Estimated by a model fitted to DFT

With ML-r2SCAN, we obtain for migration of the As_O–Va_O pair in rhombohedral lithium tantalate [R3c] (-1 charge state) a migration barrier of 3.53 eV.
Calculations on W_i diffusion in diamond-cubic silicon [Fd-3m] (+2 charge state) with ML-predicted HSE06 yield a migration barrier of 1.54 eV.
Calculations on Hf_i diffusion in 3C-silicon carbide [F-43m] (+2 charge state) with ML-predicted HSE06 yield a migration barrier of 1.98 eV.
With ML-HSE06, we obtain for migration of the N_As–Va_As pair in zinc-blende aluminum arsenide [F-43m] (+1 charge state) a migration barrier of 2.69 eV.
With estimated HSE06, we obtain for migration of the B_Hf–Va_Hf pair in monoclinic hafnia [P2_1/c] (-5 charge state) a migration barrier of 2.74 eV.
Calculations on migration of the Mo_Be–Va_Be pair in wurtzite beryllia [P6_3mc] (neutral) with ML-predicted r2SCAN yield a migration barrier of 2.73 eV.
With ML-predicted r2SCAN, we obtain for Bi_i diffusion in orthorhombic yttrium trifluoride [Pnma] (+3 charge state) a migration barrier of 1.71 eV.
With surrogate HSE06, we obtain for Na migration by the interstitial mechanism in YOF [R-3m] (rhombohedral, charge +1) a migration barrier of 1.86 eV.
Calculations on C migration by the interstitial mechanism in Cu2O [Pn-3m] (cuprite, charge +4) with ML-HSE06 yield a migration barrier of 1.43 eV.
Calculations on Mo migration by the interstitial mechanism in Ga2O3 [C2/m] (β-phase, charge +6) with ML-estimated r2SCAN yield a migration barrier of 1.99 eV.
Calculations on Mo_i diffusion in wurtzite aluminum nitride [P6_3mc] (+1 charge state) with estimated HSE06 yield a migration barrier of 2.09 eV.
Calculations on Cr_i diffusion in anatase titania [I4_1/amd] (+2 charge state) with ML-HSE06 yield a migration barrier of 1.14 eV.
With ML-r2SCAN, we obtain for migration of the Cl_Si–Va_Si pair in fluorite-type cobalt disilicide [Fm-3m] a migration barrier of 2.12 eV.
With estimated r2SCAN, we obtain for Re_i diffusion in diamond-cubic carbon [Fd-3m] (+2 charge state) a migration barrier of 3.3 eV.
With ML-estimated r2SCAN, we obtain for Br_i diffusion in β-silicon nitride [P6_3/m] (+3 charge state) a migration barrier of 0.57 eV.
With estimated r2SCAN, we obtain for N_i diffusion in zinc-blende ZnTe [F-43m] (-2 charge state) a migration barrier of 1.06 eV.
Calculations on migration of the Re_La–Va_La pair in hexagonal lanthana [P-3m1] (-2 charge state) with ML-predicted r2SCAN yield a migration barrier of 2.28 eV.
Calculations on vanadium migration by the interstitial mechanism in GaSb [F-43m] (zinc-blende, charge +1) with estimated r2SCAN yield a migration barrier of 0.87 eV.
Calculations on Sb migration by the vacancy mechanism in Ge [Fd-3m] (diamond-cubic, on Ge's site, paired with a vacancy of Ge, charge -2) with ML-predicted r2SCAN yield a migration barrier of 0.92 eV.
Calculations on Br migration by the vacancy mechanism in GaN [P63mc] (wurtzite, on N's site, paired with a vacancy of N, charge +3) with ML-predicted r2SCAN yield a migration barrier of 3.93 eV.
Calculations on Ti_i diffusion in zinc-blende ZnS [F-43m] (+4 charge state) with ML-predicted r2SCAN yield a migration barrier of 1.83 eV.
Calculations on Ge migration by the interstitial mechanism in GaP [F-43m] (zinc-blende, charge 0) with ML-estimated r2SCAN yield a migration barrier of 0.76 eV.
Calculations on Ag_i diffusion in zircon-type hafnium orthosilicate [I4_1/amd] (+2 charge state) with estimated r2SCAN yield a migration barrier of 0.29 eV.
Calculations on migration of the Cl_Si–Va_Si pair in C54 titanium disilicide [Fddd] with ML-estimated r2SCAN yield a migration barrier of 1.16 eV.